These calculated values have been blurred a little, so none is exact.

The table lists the approximate HSE06 + SOC valence band lineup (In0.5Al0.5As0.375Sb0.625 measured from AlSb) for In0.5Al0.5As0.375Sb0.625/AlSb on InAs(001) as about 0.0 eV.
Approximate HSE06 + SOC puts the valence band lineup (GaAs0.75Sb0.25 measured from In0.3125Ga0.6875As) for the GaSb0.25As0.75–Ga0.6875In0.3125As heterointerface (substrate: InP(001)) at -0.05 eV.
Question: For the Ga0.4375Al0.5625As–GaAs heterointerface (substrate: GaAs(001)), what is the valence band lineup (Al0.5625Ga0.4375As measured from GaAs) in approximate HSE06 + SOC? Answer: about -0.54 eV.
Approximate HSE06 + SOC puts the valence band lineup (Al0.0625Ga0.9375As0.5625Sb0.4375 measured from Al0.3125Ga0.6875As0.25Sb0.75) for the Al0.0625Ga0.9375As0.5625Sb0.4375–Al0.3125Ga0.6875As0.25Sb0.75 heterointerface (substrate: InP(001)) at -0.3 eV.
The approximate dielectric-dependent hybrid + SOC prediction for the valence band lineup (SrHf0.5Ti0.5O3 measured from LaScO3) of SrHf0.5Ti0.5O3/LaScO3 on NdScO3(001) is about -0.14 eV.
